These calculated values have been blurred a little, so none is exact

Compound	Symmetry	Case	Theory	Remark	Result
HfZrO4	Pc	Al on Zr's site, an ordered alloy	approximate HSE06	the host may rearrange around Al_Zr(+1)	+1/0 ionization level above the VBM 0.68 eV
cubic Sc2O3	Ia-3	Sc vacancy	approximate HSE06	-	transition level above valence band (0/-3) 2.12 eV